Cd0.875Mg0.125O/In0.3125Al0.4375Ga0.25N heterojunction (substrate: Cd0.25Zn0.75O(10−10))
functional: ML-HSE06 + spin-orbit coupling
remark: this method failed a lab check
hole barrier from the first layer into the second: 0.1 eV

InN/In0.0625Al0.3125Ga0.625N heterojunction (substrate: GaN(10−10))
functional: ML-HSE06 + spin-orbit coupling
remark: this method failed a lab check
hole barrier from the first layer into the second: 0.9 eV

ZnSe/In0.3125Al0.375Ga0.3125As on GaAs(001)
functional: ML-HSE06 + spin-orbit coupling
remark: this method failed a lab check
hole barrier from the first layer into the second: -0.9 eV

GaP0.3125As0.6875/Al0.1875Ga0.8125As0.875P0.125 heterojunction (substrate: GaAs(110))
functional: ML-HSE06 + spin-orbit coupling
remark: this method failed a lab check
hole barrier from the first layer into the second: 0.1 eV

GaSb0.0625P0.9375/Al0.75In0.25As heterojunction (substrate: GaAs0.125P0.875(001))
functional: ML-HSE06 + spin-orbit coupling
remark: this method failed a lab check
hole barrier from the first layer into the second: -0.1 eV

Ga0.8125Al0.1875As/Al0.9375In0.0625P heterojunction (substrate: GaAs(001))
functional: ML-HSE06 + spin-orbit coupling
remark: this method failed a lab check
hole barrier from the first layer into the second: 0.8 eV

Ga0.875In0.125Sb/Hg0.4375Cd0.5625Se0.75Te0.25 heterojunction (substrate: GaSb(110))
functional: ML-HSE06 + spin-orbit coupling
remark: this method failed a lab check
hole barrier from the first layer into the second: 0.8 eV

In0.375Ga0.625As0.5625P0.4375/Ga0.125Al0.875As heterojunction (substrate: GaAs(001))
functional: ML-HSE06 + spin-orbit coupling
remark: this method failed a lab check
hole barrier from the first layer into the second: 0.4 eV